Properties predicted by machine learning for materials that may not exist (not calculations).

When La12As11GaS36 [Pm] is calculated with ML-HSE06+D3, the formation energy per atom is -1.34 eV per atom.
We ran ML-r2SCAN+rVV10 on a Li (110)/Au (111) junction (remark: this method failed a lab check) and found that its interfacial work of separation is 2.45 J m-2.
When an oxygen monovacancy (VO) in RbNa₂AlO₃ [Pmmn] is calculated with ML-r2SCAN with HSE06 band edges (remark: further charges may be stable), the (0/+1) charge transition level above the VBM is 3.05 eV.
When Mg₄Si₃As₆Te [R3] is calculated with ML-r2SCAN, the hole effective mass m_h* is 0.69 m₀.
We ran ML-HSE06 + spin-orbit coupling on the In₀.₂₅Ga₀.₇₅As₀.₂₅Sb₀.₇₅/AlSb heterojunction, pseudomorphic on AlSb(001) (remark: this method failed a lab check) and found that its VBM of the first layer relative to the second layer is 0.42 eV.
When CsAlMo₃O₁₀ [C2/c] is calculated with ML-r2SCAN+U, the formation energy per atom is -2.27 eV per atom.
When copper hopping between interstitial positions in Cu₂RhSiS₄ [I-42m] (ion charge: 1, path: the easiest) is calculated with ML-HSE06 on a learned potential's paths, the migration barrier is 0.21 eV.
We ran ML-r2SCAN+rVV10 on cesium tetrachlorocuprate(II) (Cs₂CuCl₄) [Pnma] and found that its electron effective mass is 13.4 m₀.